Within ML-r2SCAN+rVV10, NiSb(0001) on a Ge2As2Te5(0001) substrate (remark: this method failed a lab check) is found to have a work of separation of 1.70 J m-2.

Within ML-r2SCAN, Zn and Nb on each other's sites in SrNb6Zn4Cu (space group P6mm) (charge: 0) is found to have a defect formation energy E_form of a closely spaced antisite pair of 0.64 eV.